Approximate values from a learned model for materials that may not exist (not first-principles results).

With ML-r²SCAN+rVV10, we obtain for ZrTiSiOx glass (Zr:Ti:Si = 63:23:14) (remark: a learned potential made the glass) an E_form of -3.48 eV atom⁻¹.